According to ML-DFT-PBEsol, Al12GaOs3 (Pm-3m) has an elastic shear modulus of 51 GPa.
At the ML-HSE06, on the structure from r2SCAN+rVV10 level, Cl9Er2Na3 (P-3m1) shows an ion-clamped dielectric constant from the HSE06 hybrid functional of 2.57.
At the ML-r2SCAN+rVV10 with HSE06 band edges level, Mg(0001)/monolayer PdS2 (remark: this method failed a lab check) shows a ΦBn of 0.75 eV.
According to ML-r2SCAN+rVV10, I4/mmm Pt2Si(101) on I4/mmm Li2CN2(101) (remark: this method failed a lab check) has a work of separation (WoS) of 0.71 J m⁻².